Be2 Pb2 Rh3 Si2 in P-3m1 by ML-r²SCAN => compression modulus 76 GPa
melt-quenched amorphous Si$_{0.05}$Sb$_{0.19}$Te$_{0.3}$Se$_{0.46}$ by ML-r²SCAN+D3 (remark: a learned potential made the glass) => form. energy -0.09 eV atom⁻¹
Al1 Fe2 Ge1 Mg4 Rh1 in Amm2, one aluminum and one rhodium atom with their lattice sites swapped, charge: 0 by ML-r²SCAN => energy cost of swapping two nearby atoms 0.90 eV
B1 Na1 P2 Rb2 in C2/m by ML-r²SCAN+rVV10 => hole eff. mass 2.05 m_e
orthorhombic Ag$_3$Sn(001) deposited on trigonal Pr$_2$O$_2$S(01-11) by ML-r²SCAN+rVV10 with HSE06 band edges (remark: this method failed a lab check; 4f levels left out) => n-type Schottky barrier 1.55 eV
melt-quenched amorphous silicon scandium oxynitride (Sc/(Si+Sc) = 0.27, N/(N+O) = 0.09) by ML-r²SCAN (remark: a learned potential made the glass) => predicted E$_g$ including tail states 3.67 eV
β-AlIn0.25Ga0.75O3/β-Al1.25In0.5Ga0.25O3 on β-Ga2O3(001) by an ML model of a dielectric-dependent hybrid with spin–orbit coupling (remark: this method failed a lab check) => E$_c$(β-Al$_{1.25}$In$_{0.5}$Ga$_{0.25}$O$_3$) - E$_c$(β-AlIn$_{0.25}$Ga$_{0.75}$O$_3$) -0.09 eV
Ba2 Lu1 O6 U1 in Fm-3m, (210) surface by ML-r²SCAN => ionization potential 2.74 eV